A machine-learned model estimated all of the following values to approximate the stated functional; they are not calculations or measurements. Some random noise has been added.

Within ML-predicted r2SCAN+rVV10, the film-substrate work of separation (including relaxation, with the impurity remaining on the surface where it is more stable) for the NiAl(110)/MoC(10-10) (tungsten carbide structure) junction incorporating B at a dose of 8.2e14 cm^-2 (remark: this method has passed no lab check, and failed one on pairs that react) comes to 2.6 J/m².
For reference, the ML-predicted r2SCAN interface segregation energy for Mo8P5 on Si(111) with one Nb atom in an interstitial position at the interface (remark: an idealized interface) is about -2.23 eV.
The value we adopt for the ML-predicted HSE06 neutral complex binding energy of substitutional vanadium on the Si site in the first coordination shell of Sc occupying one Si site in SiGe, ordered as zinc blende (the real alloy is random) is 1.26 eV.
At the ML-predicted r2SCAN level, the segregation energy per dopant atom for a single S interstitial at the interface of Si(001) with an overlayer of amorphous Al2Ti2O7 (remark: an idealized interface; a learned potential made the glass) is about -3.3 eV.
For an adsorbed Au atom and one Y atom in place of a host Mo atom in adjacent positions in the monolayer MoSe2 lattice, the pairing energy (isolated neutral defects minus neutral pair, positive if bound) at the ML-predicted HSE06 level of theory is 1.58 eV.
Note that the ML-predicted r2SCAN+rVV10 relaxed work of separation (cost per unit area of detaching the film, with the impurity on the more favourable face) for Sn(100) on C54-type TiSi2(001) with O at a coverage of 1.08 ML where the two meet (remark: this method has passed no lab check, and failed one on pairs that react) is 0.4 J/m².
Q: What is the ML-predicted r2SCAN+rVV10 interfacial work of separation for an interface holding Mg at 0.60 monolayer coverage between CuAu(101) and TiSi2(111) (C54 structure) (remark: this method has passed no lab check, and failed one on pairs that react)? A: about 1.9 J/m².
For Bi on a host lattice site at the plane of contact between W and Ge(111) (remark: an idealized interface), the interface segregation energy expected from ML-predicted r2SCAN is -1.2 eV.
The relaxed separation work obtained with ML-predicted r2SCAN for Ga(010) on W2C(111) (ζ-Fe2N structure) with 8.8e14 N atoms per square centimetre where the two meet (remark: not checked against measurements) is about 1.8 J/m2.
Our ML-predicted r2SCAN estimate of the dopant segregation energy (best interface site relative to the semiconductor interior, negative if the interface is preferred) for Pd on SiGe(110) with one Ru atom in an interstitial position at the interface (remark: an idealized interface) is -2.63 eV.
For interstitial B with interstitial Zn as its nearest neighbour in germanium, the ML-predicted HSE06 pair dissociation energy (energy needed to split the neutral pair into isolated neutral defects) is 1.90 eV.
For the P3V cluster in silicon, the ML-predicted HSE06 total binding energy (fully separated minus clustered, neutral charge states throughout) is 5.1 eV.
For interstitial Na at the interface of Si(001) with an overlayer of HfIr3 (remark: an idealized interface), the ML-predicted r2SCAN dopant segregation energy (positive if the dopant prefers the semiconductor interior to every interface site) is about -2.1 eV.
Entry for bulk hexagonal BN containing Al on the B sublattice and one Sc atom in an interstitial position as nearest neighbours (remark: all defects neutral): ML-predicted HSE06 defect-defect binding energy = about 2.44 eV.
In the case of the InTe2V cluster in silicon, the total complex binding energy (summed formation energies of the neutral constituents minus that of the neutral cluster) from ML-predicted HSE06 is about 7.26 eV.
ML-predicted r2SCAN | the In(101)/V-ended aluminium diboride-type VB2(0001) boundary decorated with H at 1.29 monolayer coverage (remark: not checked against measurements) | relaxed adhesion energy (work per area to split the interface, minimized over which surface keeps the impurity) | 0.42 J/m²
The ML-predicted HSE06 data give the interstitial detachment energy (cost of moving the added interstitial far from the cluster, all species neutral) for an extra Pt atom between lattice sites added to the vacancy-centred SeV cluster in Ge as 3.6 eV.
For reference, the ML-predicted HSE06 defect binding energy (pair and separate parts all uncharged, positive means bound) for the first-neighbour pair formed by one Al atom in place of a host Mo atom and substitutional C on the Mo site in monolayer MoS2 is 1.57 eV.
